Surrogate-model predictions

{"compound": "R-3m RbTbSe2(11-20) on P-3m1 Pr2O2S(0001)", "method": "ML-predicted r2SCAN+rVV10", "work of separation per unit area [J m⁻²]": 0.7}
{"compound": "WSi₂ (101) [I4/mmm] with a Cu (110) [Fm3̄m] overlayer", "method": "ML-predicted r2SCAN+rVV10", "work of separation per unit area [J m⁻²]": 3.2}
{"compound": "TaS₂ (0001) [P6₃/mmc] with a LaPd₃ (110) [Pm3̄m] overlayer", "method": "ML-predicted r2SCAN+rVV10", "work of separation per unit area [J m⁻²]": 2}
{"compound": "Ir (111) [Fm3̄m] with a Ti₃AlC (100) [Pm3̄m] overlayer", "method": "ML-predicted r2SCAN+rVV10", "work of separation per unit area [J m⁻²]": 5.1}